ML-r2SCAN gives the (110) BiY₆Ca₂Se₇ surface (Fm3̄m) a WF of 2.71 eV.